Estimates for ideal, clean interfaces

P-4m2 AlInP2(100) [zincblende (110)] on Pm-3m CsCl(110) by ML-estimated r2SCAN+rVV10 -> interfacial work of separation 0.42 J/m2
P6/mmm LaZn5(11-21) grown on Pm-3m Ni3Si(110) by ML-estimated r2SCAN+rVV10 -> interfacial work of separation 3.6 J/m2
Pm-3m MgPd(111) grown on F-43m ZnSe(111)A by ML-estimated r2SCAN+rVV10 (remark: this method failed a lab check: work of separation) -> interfacial work of separation 1.33 J/m2
Fd-3m YRh2(100) grown on P4/mbm RbAlF4(001) by ML-estimated r2SCAN+rVV10 (remark: this method failed a lab check: work of separation) -> interfacial work of separation 0.45 J/m2
I-42m Cu2CdGeSe4(001) grown on I-42d MgGeAs2(100) by ML-estimated r2SCAN+rVV10 -> interfacial work of separation 1.1 J/m2
Al(111)/thortveitite-structured Sc2Si2O7(110) stack by ML-estimated r2SCAN+rVV10 (remark: this method failed a lab check: a work of adhesion's change between two substrates) -> interfacial work of separation 0.74 J/m2
P6_3/mcm Zr5Ge3(0001) grown on P-3m1 SrZn2P2(0001) by ML-estimated r2SCAN+rVV10 (remark: this method failed a lab check: work of separation) -> interfacial work of separation 2.18 J/m2
P6_3/mcm Sc5Ge3(0001) grown on Im-3m Ta(111) by ML-estimated r2SCAN+rVV10 -> interfacial work of separation 3.85 J/m2